Compound	Symmetry	Functional	Remark	Result
cubic Si (110)/cubic Ag2O (100) stack	-	ML-r2SCAN+rVV10	this method failed a lab check	ideal work of separation (W_sep) 3.4 J/m²
Si (110)–TaCr2 interface, with interfacial H	-	ML-r²SCAN	-	interface energy 0.8 J/m²
amorphous Si93Ca7 oxynitride with 39% N	-	ML-r2SCAN with HSE06's shift	a learned potential made the glass; this method failed a lab check	estimated optical band gap (Tauc) 5.3 eV
amorphous Sb53S29Te18	-	ML-r2SCAN with HSE06's shift	a learned potential made the glass; this method failed a lab check	estimated optical band gap (Tauc) 0.6 eV
triclinic C2O6Ta	No. 2	ML-r2SCAN+rVV10	-	conduction-band effective mass 1.5 m0
tetragonal CoGaMn(101) surface	No. 107	ML-r²SCAN	-	γ_surf 1.8 J/m²
orthorhombic AsSiV	No. 25	ML-r²SCAN	-	E_form -0.4 eV per atom
Pb(111) on GeO2(100) (rutile structure)	-	ML-r2SCAN+rVV10	this method failed a lab check	separation work 0.4 J/m²
orthorhombic B5F3O7Zn	No. 36	ML-r²SCAN	-	total (electronic + ionic) dielectric constant 4.4
trigonal ordered Zr0.5Ti0.5VFe2(10-16) surface	No. 164	ML-r²SCAN	-	γ_surf 2.3 J/m²
amorphous Te45Ge34As15Sb6	-	ML-r²SCAN	a learned potential made the glass	static k value 28
cubic CrPdSn	No. 216	ML-r²SCAN	-	estimated band gap Eg 0.0 eV
interface of Mg0.25Zn0.75Se with Ga0.3125Al0.6875As on Si0.75Ge0.25(001)	-	ML-HSE06+SOC	this method failed a lab check	barrier height for holes going from Zn0.75Mg0.25Se to Al0.6875Ga0.3125As -0.8 eV
6H-SiC (000-1)–Ni5Ga3 interface	-	ML-r2SCAN with HSE06 band edges	this method failed a lab check	φBn 1.0 eV
Zr2MnBi6	Immm	ML-r²SCAN	-	K0 62 GPa
triclinic ordered Sr2Zn0.25Hg0.75BiAs	No. 2	ML-HSE	-	estimated band gap Eg 0.4 eV
interface of NaTaO3 with NaNbO3 on NaTa0.75Nb0.25O3(001)	-	an ML model of a dielectric-dependent hybrid+SOC	this method failed a lab check	barrier height for electrons going from NaTaO3 to NaNbO3 -0.8 eV
fcc Cu (111)/tetragonal MnIr (110) stack	-	ML-r2SCAN+rVV10	this method failed a lab check	ideal work of separation (W_sep) 3.9 J/m²
a-Be0.7Tm0.3O1.15/ML MoS2 stack	-	ML-r2SCAN with hybrid band edges	a learned potential made the glass; this method failed a lab check; 4f levels left out	barrier height for electrons going from MoS2 to Be0.7Tm0.3O1.15 3.6 eV
tetragonal Ba4F6O	No. 137	ML-r²SCAN	-	electronic contribution to the dielectric constant from r2SCAN 2.4
interface of Bi0.5Y0.5ScO3 with La0.5Y0.5Al0.75Sc0.25O3 on NdGaO3(001)	-	an ML model of a dielectric-dependent hybrid+SOC	this method failed a lab check	barrier height for electrons going from Y0.5Bi0.5ScO3 to La0.5Y0.5Al0.75Sc0.25O3 1.5 eV
a-SiO2/a-HfO2 (oxide layer: 50% Ge + 50% Eu)	-	ML-r²SCAN	a learned potential made the glass; this method failed a lab check; the HfO2 is largely crystalline	threshold voltage shift ΔVth -0.26 V
rhombohedral CuIrLaZn	No. 160	ML-r²SCAN	-	intraband plasma frequency 4.1 eV
Mg2Mn2Ta2O9	P21	ML-r2SCAN+U	-	G 66 GPa